## beta-ZnB4O7(010) slab
ML-r²SCAN+U results
tensile surface stress averaged over directions: 1.60 N/m